Machine-learning estimates, not calculations

P6/mmm TaB2(10-11) on P63/mmc Ru(10-10); ML-predicted r2SCAN+rVV10; work of separation: 4.8 J/m^2
film of LiPb (10-11) on ZnGeAs2 (110); ML-predicted r2SCAN+rVV10 (remark: this method failed a lab check: work of separation); work of separation: 1.2 J/m^2
film of ScAl3 (110) on CaO (100); ML-predicted r2SCAN+rVV10 (remark: this method failed a lab check: work of separation); work of separation: 1 J/m^2
film of BaMoO3 (100) on PdTe2 (0001); ML-predicted r2SCAN+rVV10; work of separation: 1 J/m^2